{"formula": "Ag12Sn3Sb2Se3S20", "sg": "#154", "xc": "ML-r2SCAN + spin-orbit coupling", "linear-in-k valence-band spin-splitting parameter [eV Å]": 0.0902}
{"formula": "Ag2InAlS2Se2", "sg": "#5", "case": "(20-1) surface plane, from the bulk band edges", "xc": "ML-r2SCAN+rVV10", "EA [eV]": 4.73}
{"formula": "Te2O3", "sg": "#148", "xc": "ML-r2SCAN shifted to the HSE06 gap", "optical birefringence (λ → ∞)": 0.249}
{"formula": "LiBC4N4", "sg": "#88", "xc": "ML-r2SCAN shifted to the HSE06 gap", "RI at 589 nm (along c)": 1.58}
{"formula": "amorphous Cu47La40Al13 oxide", "xc": "ML-r2SCAN+rVV10", "remark": "a learned potential made the glass", "mean number of nearest neighbours around a cation": 5.38}
{"formula": "Cr2NiRh", "sg": "#59", "xc": "ML-DFT (r2SCAN)", "absorptive part of the interband relative permittivity at 2 eV": 31.1}
{"formula": "C16H22N4NiO10S2", "sg": "P-1", "xc": "ML-r2SCAN+rVV10", "elastic modulus [GPa]": 25.2}
{"formula": "Sr6Mg5Ag", "sg": "#65", "xc": "ML-DFT (r2SCAN)", "E_coh per atom [eV atom⁻¹]": 1.90}